{"formula": "thallium cerium uranium oxide Tl2CeU3O12", "sg": "R-3m, no. 166", "xc": "ML-DFT (r2SCAN)", "vibrational free energy (298 K) [meV/atom]": 7}